Estimates, from a fitted model

compound | ML-estimated band gap [electronvolts]
ScAsS4 = 2.20
Zn0.2Mn0.8Ga2Se4 = 2.51
barium scandium gallium sulfide (Ba2ScGaS5) = 2.87
ONiC3.8H0.2N4 = 3.89
Al4 B14 O33 Sr6 = 5.62
RbSmGeS4 = 3.14
K5GeBi3Se6S3 = 1.29
Sn4Hf3Se14 = 0.97